Estimated by a model fitted to DFT

estimated r2SCAN+rVV10 predicts that NbAs(001)/LaBO3(101) (remark: this method failed a lab check: work of separation) has an interfacial work of separation of 1.05 J/m².

estimated r2SCAN+rVV10 gives Ag(111)/Y3Ge5(001) an interfacial work of separation of 1.61 J/m².

estimated r2SCAN+rVV10 gives α-W(111)/FeRh(100) an interfacial work of separation of 5.83 J/m².

estimated r2SCAN+rVV10 predicts that Fe4N(100)/InPO4(011) (remark: this method failed a lab check: work of separation) has an interfacial work of separation of 2.27 J/m².

estimated r2SCAN+rVV10 predicts that ZrRh3(100)/TbAs(100) has an interfacial work of separation of 3.09 J/m².

estimated r2SCAN+rVV10 gives NbC(100)/Ti8C5(01-12) an interfacial work of separation of 4.24 J/m².

estimated r2SCAN+rVV10 gives P63/mcm Zr5Si3(0001) on P63/mmc Mg(0001) an interfacial work of separation of 2.08 J/m².

estimated r2SCAN+rVV10 gives VB(010)/CoGa3(001) an interfacial work of separation of 4.13 J/m².